According to an ML model of a learned potential, Ge43S43Si14 glass has a ρ of 3.10 g/cc. At the ML model of a learned potential level, amorphous S84Ta16 oxynitride with 12% N shows a ρ of 3.64 g/cc. According to an ML model of a learned potential, MgO-Al2O3 glass (molar ratio 81.7:18.3) has a ρ of 2.91 g/cc. At the ML model of a learned potential level, Si0.7La0.28Ta0.02O1.12N0.5 glass shows a ρ of 4.00 g/cc. At the ML model of a learned potential level, amorphous Y41As37Al22 oxide shows a ρ of 4.29 g/cc. According to an ML model of a learned potential, amorphous Sb13As9S78 has a ρ of 2.90 g/cc. According to an ML model of a learned potential, amorphous Ga30Ge4Se66 has a ρ of 4.45 g/cc. At the ML model of a learned potential level, amorphous Sb21Si19Ge11Te31As18 shows a ρ of 5.00 g/cc. According to an ML model of a learned potential, Se56As33Ge11 glass has a ρ of 4.16 g/cc. According to an ML model of a learned potential, As92Ge8 glass has a ρ of 4.59 g/cc. At the ML model of a learned potential level, SiO2-Al2O3-TiO2 glass (molar ratio 80.4:11.7:7.8) shows a ρ of 2.28 g/cc. At the ML model of a learned potential level, amorphous Sb47Y45Mg8 oxide shows a ρ of 4.80 g/cc. At the ML model of a learned potential level, Se49As24Te18Si9 glass shows a ρ of 4.24 g/cc. At the ML model of a learned potential level, Al2O3-Sc2O3-SiO2 glass (molar ratio 53.2:30.3:16.5) shows a ρ of 3.18 g/cc. At the ML model of a learned potential level, Se53As31Ga16 glass shows a ρ of 4.48 g/cc. According to an ML model of a learned potential, Ge89Te11 glass has a ρ of 4.99 g/cc. According to an ML model of a learned potential, SiO2-La2O3-SrO glass (molar ratio 76.5:17.6:5.9) has a ρ of 3.69 g/cc. According to an ML model of a learned potential, As50Se27Si12Te11 glass has a ρ of 4.17 g/cc. At the ML model of a learned potential level, amorphous As41Ga11Te48 shows a ρ of 5.22 g/cc. At the ML model of a learned potential level, As25S75 glass shows a ρ of 2.58 g/cc. At the ML model of a learned potential level, Te46Ge37Se8Si5Ga4 glass shows a ρ of 5.08 g/cc. At the ML model of a learned potential level, amorphous Sb22Ga42Se36 shows a ρ of 5.03 g/cc. At the ML model of a learned potential level, As52S26Sb22 glass shows a ρ of 4.49 g/cc. At the ML model of a learned potential level, Se82Te18 glass shows a ρ of 4.48 g/cc. At the ML model of a learned potential level, TiO2-SiO2-MgO glass (molar ratio 46:32:22) shows a ρ of 3.31 g/cc. According to an ML model of a learned potential, Ta2O5-SiO2-TiO2 glass (molar ratio 27.4:45.9:26.8) has a ρ of 4.56 g/cc. According to an ML model of a learned potential, As46Se32Te22 glass has a ρ of 4.69 g/cc. At the ML model of a learned potential level, amorphous S46Al28Ti26 oxide shows a ρ of 2.99 g/cc. According to an ML model of a learned potential, Si35As33Se32 glass has a ρ of 3.61 g/cc. At the ML model of a learned potential level, Al0.48Si0.46Ti0.06O0.94N0.55 glass shows a ρ of 2.85 g/cc. According to an ML model of a learned potential, Si0.56La0.44O1.14N0.42 glass has a ρ of 4.59 g/cc. At the ML model of a learned potential level, amorphous Si76Ti17La7 oxynitride with 36% N shows a ρ of 3.10 g/cc.